| Compound | Space group | Method | E$_{form}$ (SOC) [eV per atom] |
|---|---|---|---|
| Au$_{2}$IrY$_{3}$ | C2/m, #12 | ML-r2SCAN meta-GGA | -0.92 |